Machine-learning estimates, not calculations

estimated r²SCAN+rVV10 gives Pm-3m ZrRh3(100) on Fm-3m Cu(110) a work of separation W<sub>sep</sub> of 3.58 J m⁻².
estimated r²SCAN+rVV10 predicts that Gd<sub>2</sub>Sn<sub>2</sub>O<sub>7</sub>(110) covered by Na<sub>3</sub>OCl(110) has a work of separation W<sub>sep</sub> of 1.17 J m⁻².
estimated r²SCAN+rVV10 gives LiCl(100) covered by BeSe(100) a work of separation W<sub>sep</sub> of 0.6 J m⁻².
estimated r²SCAN+rVV10 gives I41/amd YSi2(001) on R-3m CuInO2(11-20) (remark: this method failed a lab check: work of separation) a work of separation W<sub>sep</sub> of 1.73 J m⁻².
estimated r²SCAN+rVV10 gives ScPd<sub>3</sub>(111) covered by TiAl<sub>3</sub>(112) a work of separation W<sub>sep</sub> of 3.77 J m⁻².
estimated r²SCAN+rVV10 predicts that Nb<sub>2</sub>AlC(0001) covered by NdGa<sub>2</sub>(0001) has a work of separation W<sub>sep</sub> of 3.65 J m⁻².
estimated r²SCAN+rVV10 gives Fm-3m Ac(110) on I4/mcm Pt3Ge(112) a work of separation W<sub>sep</sub> of 3.94 J m⁻².
estimated r²SCAN+rVV10 gives Imm2 Cu2GeTe3(010) on P4/nmm PbClF(001) (remark: this method failed a lab check: work of separation) a work of separation W<sub>sep</sub> of 0.22 J m⁻².
estimated r²SCAN+rVV10 gives P63mc AlN(10-10) on R-3c Cr2O3(10-11) a work of separation W<sub>sep</sub> of 2.9 J m⁻².
estimated r²SCAN+rVV10 gives SrZn<sub>2</sub>P<sub>2</sub>(0001) covered by Pd(100) (remark: this method failed a lab check: work of separation) a work of separation W<sub>sep</sub> of 2.41 J m⁻².
estimated r²SCAN+rVV10 predicts that AlB2-type YSi<sub>2</sub>(11-20) covered by Cd(0001) has a work of separation W<sub>sep</sub> of 1.02 J m⁻².
estimated r²SCAN+rVV10 predicts that MgF<sub>2</sub>(110) covered by Ta<sub>3</sub>B<sub>2</sub>(110) (remark: this method failed a lab check: work of separation) has a work of separation W<sub>sep</sub> of 0.94 J m⁻².
estimated r²SCAN+rVV10 predicts that HfC(100) covered by NbAu<sub>2</sub>(10-11) has a work of separation W<sub>sep</sub> of 2.34 J m⁻².
estimated r²SCAN+rVV10 gives IrSi(010) covered by Zr<sub>3</sub>Te(101) a work of separation W<sub>sep</sub> of 3.67 J m⁻².
estimated r²SCAN+rVV10 gives Pt<sub>2</sub>Ge(10-10) covered by Ta<sub>4</sub>N<sub>5</sub>(001) a work of separation W<sub>sep</sub> of 2.45 J m⁻².
estimated r²SCAN+rVV10 gives CdCl<sub>2</sub>(0001) covered by Ba<sub>5</sub>Nb<sub>4</sub>O<sub>15</sub>(0001) a work of separation W<sub>sep</sub> of 0.28 J m⁻².
estimated r²SCAN+rVV10 predicts that LaB<sub>6</sub>(111) covered by Li(110) has a work of separation W<sub>sep</sub> of 1.4 J m⁻².
estimated r²SCAN+rVV10 predicts that the polar orthorhombic hafnia-structured ZrO<sub>2</sub>(100)/Tl(0001) interface (remark: this method failed a lab check: a work of adhesion's change between two substrates) has a work of separation W<sub>sep</sub> of 0.5 J m⁻².
estimated r²SCAN+rVV10 gives Pt<sub>2</sub>B(0001) covered by NiAl(110) a work of separation W<sub>sep</sub> of 3.99 J m⁻².
estimated r²SCAN+rVV10 gives In(101) covered by Nb<sub>3</sub>Au(100) a work of separation W<sub>sep</sub> of 2.75 J m⁻².
estimated r²SCAN+rVV10 predicts that PtSn<sub>2</sub>(110) covered by Tm(0001) has a work of separation W<sub>sep</sub> of 2.87 J m⁻².
estimated r²SCAN+rVV10 predicts that Ti<sub>3</sub>AlC(100) covered by tetragonal YSi<sub>2</sub>(001) has a work of separation W<sub>sep</sub> of 2.62 J m⁻².
estimated r²SCAN+rVV10 predicts that I4/mcm Ir3Si(101) on Cmcm Hf3AlN(010) has a work of separation W<sub>sep</sub> of 5.73 J m⁻².
estimated r²SCAN+rVV10 predicts that the BaSO<sub>4</sub>(100)/Pd(111) interface (remark: this method failed a lab check: a work of adhesion's change between two substrates) has a work of separation W<sub>sep</sub> of 0.59 J m⁻².
estimated r²SCAN+rVV10 predicts that hexagonal Co(0001) covered by Ti<sub>2</sub>O<sub>3</sub>(0001) has a work of separation W<sub>sep</sub> of 2.79 J m⁻².
estimated r²SCAN+rVV10 gives Os(10-10) covered by Cu<sub>3</sub>Ge(100) a work of separation W<sub>sep</sub> of 4.44 J m⁻².
estimated r²SCAN+rVV10 gives ZrB<sub>12</sub>(111) covered by TiRe(111) a work of separation W<sub>sep</sub> of 5.61 J m⁻².
estimated r²SCAN+rVV10 gives Si(100) covered by Hf<sub>5</sub>Te<sub>4</sub>(110) (remark: this method failed a lab check: work of separation) a work of separation W<sub>sep</sub> of 1.48 J m⁻².
estimated r²SCAN+rVV10 gives TaNi<sub>2</sub>(001) covered by Mo<sub>5</sub>Si<sub>3</sub>(100) a work of separation W<sub>sep</sub> of 4.78 J m⁻².
estimated r²SCAN+rVV10 predicts that Ba<sub>2</sub>ZnSb<sub>2</sub>(010) covered by Zr(10-10) (remark: this method failed a lab check: work of separation) has a work of separation W<sub>sep</sub> of 1.51 J m⁻².
estimated r²SCAN+rVV10 gives V<sub>3</sub>S(110) covered by YPt<sub>3</sub>(100) a work of separation W<sub>sep</sub> of 3.81 J m⁻².
estimated r²SCAN+rVV10 gives InOF(101) covered by CaS(100) a work of separation W<sub>sep</sub> of 0.83 J m⁻².